# Values estimated by a neural network (not simulated directly)

SnF [R-3m] by ML-r2SCAN+U+rVV10 → solar energy absorption of an opaque layer 56.0 %
Pd6PtGe2 [R-3m, no. 166] by ML-r2SCAN → 400–700 nm absorption cross section per volume of a sphere in water in the small-particle limit 18.4 μm²/μm³